Machine-learning estimates, not calculations

- Sn(100)/Y<sub>2</sub>SiO<sub>5</sub>(001) stack: surrogate r²SCAN+rVV10 (remark: this method failed a lab check: a work of adhesion's change between two substrates) interfacial work of separation 0.64 J m-2